Predictions of a model fitted to DFT for real and hypothetical materials (not first-principles results).

Tc$_3$Ag/a-SiO$_2$; ML-r2SCAN meta-GGA (remark: a learned potential made the glass; this method failed a lab check); gate electrode EWF 3.96 eV